# Machine-learning estimates for possibly hypothetical materials (not simulated directly)

Cs3Hg8 in Immm by ML-DFT-r2SCAN → formation energy from the elements -0.27 eV per atom
Na₆ZnSn₂ in C2/m by ML-DFT-r2SCAN → formation energy from the elements -0.19 eV per atom
Ba₅C₂₄F₈ in P3̄ by ML-DFT-r2SCAN → formation energy from the elements -1.32 eV per atom
CrBe14Zn in P4/mmm by ML-DFT-r2SCAN → formation energy from the elements 0.04 eV per atom
Ba2Sr2TiN4 in Cm by ML-DFT-r2SCAN → formation energy from the elements -1.07 eV per atom
InTi₄O₄ in C2/m by ML-DFT-PBEsol → formation energy from the elements -2.34 eV per atom
Sr₄MgSi₂N₆ in P1 by ML-DFT-r2SCAN → formation energy from the elements -1.21 eV per atom
KNaPaTe₃ in Cmcm by ML-r2SCAN+rVV10 → formation energy from the elements -1.21 eV per atom
YHoZnGa₅Cu in I4̄ by ML-DFT-r2SCAN → formation energy from the elements -0.48 eV per atom
Si₅H₄ in Cm by ML-rev-vdW-DF2 → formation energy from the elements 0.05 eV per atom
LiZnGeF7 in R3 by ML-DFT-r2SCAN → formation energy from the elements -2.76 eV per atom
Hf8Ga2Fe6Cu3 in P4/mmm by ML-DFT-r2SCAN → formation energy from the elements -0.20 eV per atom